Estimated by a model fitted to DFT

* P21/m TaSe3(001) on Pm-3m CoGa(110): surrogate r²SCAN+rVV10 ideal work of separation 1.1 J/m2